Among its properties, N2Cl8TiF6 has an ML-estimated refractive index of 1.7.
Among its properties, F2 has an ML-estimated refractive index of 1.4.